ML-r²SCAN+rVV10 gives the B-terminated ReB2(0001) (rhenium diboride type)/Tl(0001) interface a spacing of 2.63 Å.
ML-r²SCAN+rVV10 predicts that Fe(110) on ZrO2(001) (tetragonal zirconia structure) has a spacing of 1.51 Å.
ML-r²SCAN+rVV10 predicts that the SrF2(111) (fluorite type)/CuAu(101) interface has a spacing of 2.42 Å.
ML-r²SCAN+rVV10 gives AgMg(110) on YVO4(110) (zircon structure) a spacing of 1.75 Å.